Estimated by a model fitted to DFT

Calculations on Pm-3m CsAu(110) on F-43m InP(110) with estimated r2SCAN+rVV10 yield a work per unit area to separate the interface into two free surfaces of 0.64 J/m^2.